Surrogate-model predictions

| formula | space group | case | functional | remark | result |
|---|---|---|---|---|---|
| β-Si3N4 | - | first-neighbour pair formed by Sn at a site normally held by Si and the Zn_Si substitutional defect | ML-HSE06 | - | fixed-charge binding energy (q = -1) 0.09 eV |
| 3C-SiC | F-43m | interstitial Mn adjacent to substitutional Mg on the Si site | ML-HSE06 | shallow levels aren't counted | thermodynamic charge transition level (0/-1) from the valence band 2.06 eV |
| wurtzite AlN | P63mc | nearest-neighbor pair of a Fe_i interstitial and a Si atom occupying a N site | estimated HSE06 | shallow levels aren't counted | thermodynamic +1/0 level above the valence band 2.6 eV |
| cubic Sc2O3 | Ia-3 | nearest-neighbour configuration of substitutional Sn on the Sc site and Be occupying one Sc site | surrogate HSE06 | - | association energy for Be_Sc(0) + Sn_Sc(+1) → Be_Sc–Sn_Sc(+1) 0.22 eV |
| wurtzite GaN | - | K substituting for Ga next to P substituting for N | surrogate HSE06 | - | charge-neutral pair binding energy 0.78 eV |
| SnO2 | - | -3 state of Sb_Sn–V_Sn pair, rutile | surrogate HSE06 | - | migration barrier 3.1 eV |
| diamond cubic Si | - | nearest-neighbor pair of a F atom at an interstitial site and a Co interstitial | surrogate HSE06 | shallow levels aren't counted | +2/0 charge-state transition energy above the VBM 0.26 eV |
| cubic Y2O3 | Ia-3 | silicon on the yttrium site next to an extra, interstitial iron atom | ML-predicted HSE06 | - | binding energy for Si_Y(+1) + Fe_i(+2) → Si_Y–Fe_i(+3) 0.68 eV |
| diamond (carbon) | - | complex formed by a vanadium substitutional and a lattice vacancy | ML-predicted HSE06 | shallow levels aren't counted | triple acceptor level (2-/3-) below Ec 0.16 eV |
| fluorite-type CaF$_2$ | Fm-3m, No. 225 | diffusion of interstitial vanadium, net charge +5 | estimated HSE06 | - | migration barrier 2.43 eV |
| bulk 2H-WSe2 | - | Ba on W's site next to In on W's site | estimated HSE06 | - | binding energy of the pair in charge state 0 1.08 eV |
| anatase TiO2 | I41/amd | nearest-neighbor pair of a vacant titanium site and iron at a titanium site | ML-estimated HSE06 | - | Fermi-level-dependent binding energy at the host's own trapped hole's level 0.66 eV |
| wurtzite BeO | - | As in place of one O atom next to Ba on the Be site | estimated HSE06 | shallow levels aren't counted | (-1/-3) level measured from the valence band maximum 8.94 eV |
| zinc-blende GaAs | - | zirconium in place of one gallium atom beside substitutional sulfur on the arsenic sublattice | estimated HSE06 | - | energy released by the reaction S_As(+1) + Zr_Ga(+1) → S_As–Zr_Ga(+2) -0.3 eV |
| monoclinic ZrO2 | P21/c | P at a Zr site beside P substituting for O | ML-estimated HSE06 | - | binding energy (positive if they attract) (P_O(+5) + P_Zr(+1) → P_O–P_Zr(+6)) 1.49 eV |
| NiSi2 | Fm-3m | vacancy-mediated Ca diffusion, fluorite-type, on Si's site, paired with a vacancy of Si | ML-r2SCAN | - | migration enthalpy 2.03 eV |